# A fitted model's guesses (not simulated directly)

## In$_{0.625}$Ga$_{0.375}$As$_{0.875}$Sb$_{0.125}$/AlGaAs (Al fraction 0.75) on a (001) InP substrate
ML-HSE06 + spin-orbit coupling results
remark: this method failed a lab check
CBM of Al$_{0.75}$Ga$_{0.25}$As relative to In$_{0.625}$Ga$_{0.375}$As$_{0.875}$Sb$_{0.125}$: 0.77 eV

## Cmcm HfGe2(010) on I-42d AgInTe2(001)
ML-r2SCAN+rVV10 with HSE06 band edges results
remark: this method failed a lab check
electron Schottky barrier: 0.43 eV

## monolayer WSi2N4 on Cu(100)
ML-r2SCAN+rVV10 with HSE06 band edges results
remark: this method failed a lab check
electron Schottky barrier: 0.69 eV

## tetragonal Ti$_{2}$Ba$_{2}$As$_{2}$OF$_{2}$ (I4/mmm), V$_{Ba}^{0}$ defect, Ba-rich
ML-r²SCAN results
formation enthalpy: 4.26 eV